LiGd2(CN2)2F3 (C2/c) (300 K) was studied in ML-r2SCAN meta-GGA, where its lattice part of the thermal conductivity along c equals 2.1 W m⁻¹ K⁻¹.
Within ML-r2SCAN meta-GGA, CaCo3Ge2 (P63/mmc) is found to have an absorption cross section per unit volume of a small sphere in water from 700 to 1350 nm of 5.5 μm²/μm³.